Estimates from a network trained on simulations for real and hypothetical materials (not simulated directly)

[ML-HSE06 + spin-orbit coupling] Si₀.₂₁₈₇₅Ge₀.₆₈₇₅Sn₀.₀₉₃₇₅/In₀.₃₁₂₅Ga₀.₆₈₇₅As₀.₃₁₂₅P₀.₆₈₇₅ interface (substrate: Ge(110)) (remark: this method failed a lab check): conduction band discontinuity ΔEc (positive if higher in In₀.₃₁₂₅Ga₀.₆₈₇₅As₀.₃₁₂₅P₀.₆₈₇₅) = 0.17 eV
[ML-r2SCAN meta-GGA] monoclinic Co2 Gd3 Ge4 (C2/m, #12): bulk modulus B0 = 93 GPa
[ML-r2SCAN meta-GGA] Sr4HfSn3O12 (R-3), (0001) surface: adsorption energy E_ads of N at the r2SCAN level = 2.81 eV
[ML-r2SCAN meta-GGA] orthorhombic Al6 In5 O18 Sc1 (Pmc2₁, #26): bulk modulus B0 = 204 GPa
[ML-r2SCAN meta-GGA] monoclinic Mg3 Pd9 Sb3 Sc5 Y4 (P2/m, #10): formation energy from the elements = -0.91 eV atom⁻¹
[ML-r2SCAN meta-GGA] c-BN(001) covered by ErS: interfacial energy σ = 3.10 J/m2
[ML-r2SCAN meta-GGA] tetragonal Ba1 Ni11 (I4₁/amd, #141), (110) facet: specific surface energy = 1.55 J/m2
[ML-HSE06 hybrid DFT] monoclinic Ho3 Sr2 Te8 Y3 (Pm, #6) (remark: 4f levels left out): estimated band gap = 0.00 eV
[ML-r2SCAN+rVV10 with HSE06 band edges] film of orthorhombic Si₂CN₄(100) on cubic NiS(110): valence band discontinuity ΔEv (positive if higher in Si₂CN₄) = -1.11 eV
[ML-r2SCAN meta-GGA] tetragonal Cr1 Ni1 Pt6 (P4/mmm, #123): bulk modulus B0 = 242 GPa
[ML-r2SCAN meta-GGA] a-HfN (atomic ratio Hf:N = 63:37) (remark: a learned potential made the glass): density = 12.82 g/cc
[ML-r2SCAN with HSE06 band edges] orthorhombic Ag2 Se4 Tb1 Y1 (Cmm2, #35), Mg dopant on an Y site (remark: further charges may be stable; 4f levels left out): (0/1-) CTL above the VBM = 0.01 eV
[ML-PBEsol+U] rhombohedral K1 O2 Rh1 (R3̄m, #166) (remark: without LO-TO splitting): highest-frequency Γ mode without LO–TO splitting = 536 cm⁻¹
[ML-r2SCAN meta-GGA] tetragonal C2 Co1 Ge2 (P4/mbm, #127): Drude plasma frequency = 2.95 eV
[ML-r2SCAN+rVV10 with HSE06 band edges] monolayer BiOCl on Sn(100) (remark: this method failed a lab check): Schottky barrier to the conduction band = -0.23 eV
[ML-HSE06 hybrid DFT] monoclinic O6 Sb1 Sr1 V1 (P2₁/c, #14), (010) facet, from the bulk band edges: ionisation energy = 8.04 eV
[ML-r2SCAN+rVV10] Tl(0001)/MgTiO₃(101̄4) (remark: this method failed a lab check): separation work = 0.46 J/m2
[ML-r2SCAN meta-GGA] CrRu3Si4 (R3): shear modulus = 111 GPa
[ML-r2SCAN+rVV10 with HSE06 band edges] film of cubic Cs₂TeBr₆(111) on orthorhombic Bi₂O₂S(110): valence band discontinuity ΔEv (positive if higher in Cs₂TeBr₆) = -1.29 eV
[ML-r2SCAN+rVV10] Bi2SeS3 (Cmc21): mh = 0.88 m₀
[ML-r2SCAN meta-GGA] hexagonal Co3 Ga1 Hf2 (P6₃/mmc, #194): shear modulus = 74 GPa
[ML-r2SCAN with HSE06 band edges] orthorhombic Ca1 Cd1 O2 (Pna2₁, #33), interstitial O (remark: further charges may be stable): (0/1-) CTL above the VBM = 2.12 eV
[ML-G0W0 with spin-orbit coupling] Rb7Zr5Te7H7O24 (P-1): estimated band gap = 5.15 eV
[ML-r2SCAN on a learned potential's paths] cubic ordered Ge₀.₁₂₅Si₀.₈₇₅ (I4̄3m, #217), Si vacancy diffusion, ion charge: 2, path: the easiest: migration energy = 0.48 eV
[ML-RPBE] YRu2B2 (Fddd), (111) surface: RPBE-calculated hydrogen adsorption energy ΔE_H* = -0.77 eV
[ML-HSE06 + spin-orbit coupling] In₀.₁₈₇₅Ga₀.₈₁₂₅As₀.₆₈₇₅Sb₀.₃₁₂₅/GaSb interface (substrate: In₀.₇₅Al₀.₂₅As(001)) (remark: this method failed a lab check): valence band discontinuity ΔEv (positive if higher in In₀.₁₈₇₅Ga₀.₈₁₂₅As₀.₆₈₇₅Sb₀.₃₁₂₅) = -0.36 eV
[ML-r2SCAN meta-GGA] monoclinic ordered Ba₃AsTe₀.₅Se₁.₅ (C2/m, #12): shear modulus = 18.9 GPa
[ML-r2SCAN meta-GGA] tetragonal Ga1 N2 Si1 Ti4 (P4̄m2, #115), (001) facet: work function Φ = 4.34 eV
[ML-r2SCAN meta-GGA] Sc3Sr2Ti9 (Immm), (123) surface: work function Φ = 3.20 eV
[ML-r2SCAN meta-GGA] Si(110) covered by Zr₂Pd, with interfacial Cl: interfacial energy σ = -0.52 J/m2
[ML-r2SCAN meta-GGA] tetragonal Pt9 Sn1 Zn2 (P4/mmm, #123): estimated band gap = 0.00 eV
[ML-HSE06 hybrid DFT] tetragonal Ag2 I4 Sr1 (I4̄, #82): estimated band gap = 3.45 eV